Estimates, from a fitted model

Columns: ML-estimated formation enthalpy per atom [eV/atom]; ML-estimated Young's modulus [gigapascals]; ML-estimated Debye temperature Θ_D [K]; ML-estimated incompressibility [gigapascals]; ML-estimated total thermal conductivity [W/(m K)]
F7 Si1 Tl3, -2.6 28.3 170 26 0.64
Mo3O2, -1.0 261 430 260 13.6
BaAl2Cu, -0.28 72 290 48 20.5
Sr4Li3Zn2N5, -0.64 109 390 71 2.42
I3 Sc1, -1.4 23.5 130 14 1.24
Os1 Si2, -0.39 298 490 220 19.9
Cd23Pd6, -0.23 76 200 68 38.8
I1 O1 Sm1, -3.0 56 200 38 2.85
LiScC, -0.56 162 660 100 12.6
GaSbO3 [C2/c], -1.8 76 310 49 4.18
F7 Na2 Nb1, -3.2 39.7 300 26 1.56
Cs8 F18 Gd2 Pt1, -3.2 32.3 180 28 0.66
SrLa, -0.02 24.8 150 18 14.6
Cl1 Li1 O3, -0.78 38.6 350 27 1.71
Br7 K3 Sn2, -1.4 17.6 140 13 0.430
O1 W2, -0.60 293 340 320 17.8
Ba8 Br12 O5 Sn1 Sr1, -2.6 35.4 180 30 0.62
YAl5, -0.31 100 430 77 35.5
F12 Hf1 Te2, -2.7 33.5 210 20 0.85
Ag2 Fe2 Te7 Tl2, -0.19 31.2 130 28 1.24
Mg(BO2)2, -2.9 243 910 170 14.4
Ir13 O34, -0.69 248 430 220 48.9
In1 O3 Rb3, -1.6 38.0 220 38 1.27
Ti4Ho, -0.03 97 300 80 11.4
As1 K3 S4, -1.0 17.2 200 19 1.23
Ca1 Ga1 V2, -0.14 95 320 79 8.3
H2 K1 Nb1 O4, -2.1 52 330 39 1.29
VMo3, -0.10 286 450 240 121
Ga1 K1 Te2, -0.8 29.5 160 20 1.27
Br4 Pd1, -0.26 18.8 130 15 1.69
Fe1 Ni2 Zn1, -0.16 142 350 160 76
TaCu4, 0.02 179 320 170 30.0